Compound & Theory & Remark & Result \\
\hline
amorphous germanium-antimony-selenium (30 at.% Ge, 32 at.% Sb and 38 at.% Se) & ML-HSE & a learned potential made the glass & predicted bandgap without tail states 1.43 eV \\
amorphous germanium-arsenic-antimony-tellurium-selenium (3 at.% Ge, 23 at.% As, 10 at.% Sb, 8 at.% Te and 56 at.% Se) & ML-HSE & a learned potential made the glass & predicted bandgap without tail states 1.96 eV \\
a-Ge-Mg-Ti-O (cation ratio Ge:Mg:Ti = 51:42:7) & ML-r²SCAN & a learned potential made the glass & predicted energy gap including band tails 3.48 eV \\
amorphous Si16As3S81 & ML-r2SCAN+D3 & a learned potential made the glass & predicted bandgap without tail states 2.64 eV \\
amorphous As47Te34Se19 & ML-r2SCAN+D3 & a learned potential made the glass & predicted bandgap without tail states 1.19 eV \\
amorphous gallium-silicon-tellurium-selenium (7 at.% Ga, 41 at.% Si, 17 at.% Te and 35 at.% Se) & ML-r2SCAN+D3 & a learned potential made the glass & predicted bandgap without tail states 1.71 eV \\
amorphous Si36Y32Sr24Ti8 oxide & ML-r²SCAN & a learned potential made the glass & predicted energy gap including band tails 3.63 eV \\
a-Sr26.2Si18.2O41.7N13.9 & ML-HSE & a learned potential made the glass & predicted energy gap including band tails 3.51 eV \\